Task: estimate the ML-r2SCAN+rVV10 result for the Cd(0001)/YB-terminated aluminium diboride-structured YB2(11−21) interface (remark: this method failed a lab check).
Answer: work of separation 1.7 J/m^2

Q: What does ML-r2SCAN with HSE06's shift give for 27.4La2O3–43.3HfO2–29.3TiO2 glass (mol%) (remark: a learned potential made the glass; this method failed a lab check)?
A: The estimated optical band gap E_g from the Tauc plot is 4.6 eV.